{"formula": "hexagonal Co1 Ga3 Mn2", "sg": "P63/mmc, #194", "xc": "ML-r²SCAN", "resistivity times mean free path [×10⁻¹⁶ Ω m²]": 18.9}
{"formula": "W7Ti5", "sg": "C2/m", "xc": "ML-r²SCAN", "resistivity times mean free path [×10⁻¹⁶ Ω m²]": 11.6}
{"formula": "K4Ru6IO14", "sg": "R-3c", "xc": "ML-r²SCAN", "resistivity times mean free path [×10⁻¹⁶ Ω m²]": 96}
{"formula": "orthorhombic Ag4 Au2 Ga9 Rh9", "sg": "Immm, #71", "xc": "ML-r²SCAN", "resistivity times mean free path [×10⁻¹⁶ Ω m²]": 19.9}
{"formula": "Ir2Si3", "sg": "Pbcn", "xc": "ML-r²SCAN", "resistivity times mean free path [×10⁻¹⁶ Ω m²]": 37.7}
{"formula": "tetragonal Al2 Mn1 Zn5", "sg": "I4/mmm, #139", "xc": "ML-r²SCAN", "resistivity times mean free path [×10⁻¹⁶ Ω m²]": 12.5}
{"formula": "Ni5PdAl6", "sg": "Cmmm", "xc": "ML-r²SCAN", "resistivity times mean free path [×10⁻¹⁶ Ω m²]": 8.5}
{"formula": "monoclinic Au1 Ir2 Zn8", "sg": "C2/m, #12", "xc": "ML-r²SCAN", "resistivity times mean free path [×10⁻¹⁶ Ω m²]": 14.6}
{"formula": "La3CoIn", "sg": "P63/mmc", "xc": "ML-r²SCAN", "resistivity times mean free path [×10⁻¹⁶ Ω m²]": 23.8}
{"formula": "tetragonal Fe1 Mn1 Pd14", "sg": "P4/mmm, #123", "xc": "ML-r²SCAN", "resistivity times mean free path [×10⁻¹⁶ Ω m²]": 9.9}
{"formula": "tetragonal Ag1 Au3 Bi4 Sr2", "sg": "P-4m2, #115", "xc": "ML-r2SCAN+rVV10", "resistivity times mean free path [×10⁻¹⁶ Ω m²]": 26.8}
{"formula": "monoclinic Hf3 Si4 V2", "sg": "P21/c, #14", "xc": "ML-r²SCAN", "resistivity times mean free path [×10⁻¹⁶ Ω m²]": 26.8}
{"formula": "Ti5Se4", "sg": "I4/m", "xc": "ML-r²SCAN", "resistivity times mean free path [×10⁻¹⁶ Ω m²]": 37.1}
{"formula": "trigonal Pt2 Si2 Sr1 Zn1", "sg": "P-3m1, #164", "xc": "ML-r²SCAN", "resistivity times mean free path [×10⁻¹⁶ Ω m²]": 13.7}
{"formula": "orthorhombic Ag5 Co3 V10", "sg": "Cmmm, #65", "xc": "ML-r²SCAN", "resistivity times mean free path [×10⁻¹⁶ Ω m²]": 18.0}
{"formula": "tetragonal Ga1 Pd4 Zn2 Zr1", "sg": "P4/mmm, #123", "xc": "ML-r²SCAN", "resistivity times mean free path [×10⁻¹⁶ Ω m²]": 11.6}
{"formula": "tetragonal Al1 Sb1 Sm5", "sg": "P4/mmm, #123", "xc": "ML-r²SCAN", "resistivity times mean free path [×10⁻¹⁶ Ω m²]": 23.8}
{"formula": "Rh5AgIn4", "sg": "P4/mmm", "xc": "ML-r²SCAN", "resistivity times mean free path [×10⁻¹⁶ Ω m²]": 18.6}
{"formula": "orthorhombic Ba2 O7 Pd3 Yb1", "sg": "Pmmm, #47", "xc": "ML-r²SCAN", "resistivity times mean free path [×10⁻¹⁶ Ω m²]": 49.4}
{"formula": "cubic Bi1 Cu6 Y12", "sg": "Im-3, #204", "xc": "ML-r²SCAN", "resistivity times mean free path [×10⁻¹⁶ Ω m²]": 44.1}
{"formula": "tetragonal Au1 Nb2 Ti1", "sg": "P4mm, #99", "xc": "ML-r²SCAN", "resistivity times mean free path [×10⁻¹⁶ Ω m²]": 10.1}
{"formula": "tetragonal Mo1 Rh1 Ta4", "sg": "P4/mmm, #123", "xc": "ML-r²SCAN", "resistivity times mean free path [×10⁻¹⁶ Ω m²]": 11.0}
{"formula": "orthorhombic Au1 La3 Sr1", "sg": "Imma, #74", "xc": "ML-r²SCAN", "resistivity times mean free path [×10⁻¹⁶ Ω m²]": 27.4}
{"formula": "Sc2CoAgC", "sg": "P63/mmc", "xc": "ML-r²SCAN", "resistivity times mean free path [×10⁻¹⁶ Ω m²]": 23.6}
{"formula": "tetragonal Cr3 Fe1 Mn4", "sg": "I4/mmm, #139", "xc": "ML-r²SCAN", "resistivity times mean free path [×10⁻¹⁶ Ω m²]": 14.9}
{"formula": "HfCu2In2", "sg": "Pmmn", "xc": "ML-r²SCAN", "resistivity times mean free path [×10⁻¹⁶ Ω m²]": 19.6}
{"formula": "cubic Co12 Ra2 Sn7", "sg": "P4332, #212", "xc": "ML-r²SCAN", "resistivity times mean free path [×10⁻¹⁶ Ω m²]": 36.8}
{"formula": "ZrZn4Fe8Tc15Sb2", "sg": "P4/mmm", "xc": "ML-r²SCAN", "resistivity times mean free path [×10⁻¹⁶ Ω m²]": 20.2}
{"formula": "rhombohedral Ba4 Pt2 Rh1", "sg": "R-3m, #166", "xc": "ML-r²SCAN", "resistivity times mean free path [×10⁻¹⁶ Ω m²]": 35.2}
{"formula": "tetragonal Dy2 Mn1 Si2", "sg": "P4/mbm, #127", "xc": "ML-r²SCAN", "resistivity times mean free path [×10⁻¹⁶ Ω m²]": 34.6}
{"formula": "monoclinic Ni1 Pd1 Se4", "sg": "P2/m, #10", "xc": "ML-r2SCAN+rVV10", "resistivity times mean free path [×10⁻¹⁶ Ω m²]": 17.7}
{"formula": "tetragonal La1 Ni2 Pd1", "sg": "P4/mmm, #123", "xc": "ML-r²SCAN", "resistivity times mean free path [×10⁻¹⁶ Ω m²]": 15.4}